Machine-learning estimates, not calculations

ML-predicted r2SCAN+rVV10 gives Pnma Nb2C(201) on Fm-3m DyH2(111) a work of separation of 2.48 J/m².
ML-predicted r2SCAN+rVV10 gives Al3Sc (111) on a rock salt-type strontium oxide (001) substrate (remark: this method failed a lab check: a work of adhesion's change between two substrates) a work of separation of 0.79 J/m².
ML-predicted r2SCAN+rVV10 predicts that a film of hexagonal aluminum nitride (0001)A on hexagonal CaIn2P2 (0001) has a work of separation of 2.67 J/m².
ML-predicted r2SCAN+rVV10 predicts that a film of fcc copper (100) on hexagonal BaAgSb (10-12) (remark: this method failed a lab check: work of separation) has a work of separation of 1.71 J/m².
ML-predicted r2SCAN+rVV10 gives P6/mmm YbSi2(11-20) on Fm-3m KI(100) (remark: this method failed a lab check: work of separation) a work of separation of 0.36 J/m².
ML-predicted r2SCAN+rVV10 gives a film of rock-salt niobium nitride (100) on half-Heusler DyNiSb (100) (remark: this method failed a lab check: work of separation) a work of separation of 2.01 J/m².
ML-predicted r2SCAN+rVV10 gives a film of α-Co2Si (001) on monoclinic Cu6Sn5 (100) a work of separation of 2.79 J/m².
ML-predicted r2SCAN+rVV10 predicts that a film of cubic nickel monoaluminide (110) on tantalum nitride (11-20) (P-62m) has a work of separation of 2.26 J/m².
ML-predicted r2SCAN+rVV10 gives a film of hexagonal strontium (0001) on rhombohedral molybdenum diboride (10-11) a work of separation of 2.71 J/m².
ML-predicted r2SCAN+rVV10 gives P63/mmc PtSb(10-10) on Cmcm YSi(111) a work of separation of 1.71 J/m².
ML-predicted r2SCAN+rVV10 gives a film of rhombohedral copper indium oxide (01-12) on half-Heusler TaRuSb (110) a work of separation of 2.2 J/m².
ML-predicted r2SCAN+rVV10 predicts that a film of orthorhombic nickel monosilicide (011) on tetragonal titanium hydride (101) has a work of separation of 2.35 J/m².
ML-predicted r2SCAN+rVV10 predicts that a film of hexagonal vanadium phosphide (10-10) on MgCu2-type ScNi2 (100) has a work of separation of 3.31 J/m².
ML-predicted r2SCAN+rVV10 predicts that R-3m Y2C(10-14) on Pm-3m TmAu(100) has a work of separation of 2.36 J/m².
ML-predicted r2SCAN+rVV10 gives a film of orthorhombic hafnium disilicide (010) on hexagonal molybdenum mononitride (10-10) a work of separation of 3.38 J/m².
ML-predicted r2SCAN+rVV10 predicts that a film of B2 thallium chloride (110) on orthorhombic V2MoO8 (010) has a work of separation of 0.61 J/m².
ML-predicted r2SCAN+rVV10 predicts that a film of body-centered cubic molybdenum (110) on C49 zirconium disilicide (001) has a work of separation of 4.12 J/m².
ML-predicted r2SCAN+rVV10 gives a film of tetragonal Zr3Ge (100) on tantalum nitride (10-11) (P-62m) a work of separation of 4.14 J/m².
ML-predicted r2SCAN+rVV10 gives a film of t-HfO2 (001) on trigonal MgBe2N2 (0001) a work of separation of 1.15 J/m².
ML-predicted r2SCAN+rVV10 gives a film of B1 erbium arsenide (100) on orthorhombic Sr2SnS4 (100) (remark: this method failed a lab check: work of separation) a work of separation of 0.53 J/m².
ML-predicted r2SCAN+rVV10 predicts that titanium (0001) on a tantalum nitride (10−10) (tungsten carbide type) substrate (remark: this method has passed no lab check, and failed one on pairs that react) has a work of separation of 4.51 J/m².
ML-predicted r2SCAN+rVV10 gives I41md NbAs(103) on Pnma Ni3B(011) a work of separation of 3.05 J/m².
ML-predicted r2SCAN+rVV10 gives a film of fcc copper (110) on wurtzite copper(I) iodide (11-20) (remark: this method failed a lab check: work of separation) a work of separation of 1.2 J/m².
ML-predicted r2SCAN+rVV10 predicts that ruthenium (0001) on an orthorhombic perovskite-type lanthanum gallate (010) substrate (remark: this method failed a lab check: a work of adhesion's change between two substrates) has a work of separation of 2.24 J/m².